Estimates for ideal, clean interfaces

According to estimated r2SCAN+rVV10, Pm-3m SrTiO3(100) on I-42d ZnGeAs2(110) has an interface separation energy of 0.59 J m-2.
According to estimated r2SCAN+rVV10, tetragonal NbRu(101) on a hexagonal WC(11$\bar{2}$0) substrate has an interface separation energy of 5.01 J m-2.
According to estimated r2SCAN+rVV10, hexagonal Hf(10$\bar{1}$1) on a cubic DyH$_2$(111) substrate has an interface separation energy of 2.15 J m-2.
According to estimated r2SCAN+rVV10, cubic Ta(110) on a rhombohedral PdCoO$_2$(0001) substrate has an interface separation energy of 6.08 J m-2.